Properties predicted by machine learning for possibly hypothetical materials (not simulated directly).

Calculations on Rb2RaNb2O7 (space group I4/mmm) with ML-r²SCAN shifted to the HSE06 gap yield a refractive index at 589 nm of 2.1.
Calculations on La3UO4Br4 (space group P-62c) with ML-r²SCAN+rVV10 shifted to the HSE06 gap yield a refractive index at 589 nm of 2.2.
With ML-r²SCAN+rVV10 shifted to the HSE06 gap, we obtain for RbGdOS (space group R3m) a refractive index at 589 nm of 2.1.
Calculations on Tl2Mo4O13 (space group P6_3) with ML-r²SCAN+U shifted to the HSE06 gap yield a refractive index at 589 nm of 2.4.
Calculations on TlK2GaF6 (space group R-3) with ML-r²SCAN shifted to the HSE06 gap yield a refractive index at 589 nm of 1.6.
With ML-r²SCAN+rVV10 shifted to the HSE06 gap, we obtain for C17H14ClNO2 (space group P-1) a refractive index at 589 nm of 1.9.
Calculations on EuH2V2O7 (space group C2/c) with ML-r²SCAN shifted to the HSE06 gap yield a refractive index at 589 nm of 2.1.
Calculations on Ra5Si2N6 (space group P2_12_12_1) with ML-r²SCAN shifted to the HSE06 gap yield a refractive index at 589 nm of 2.6.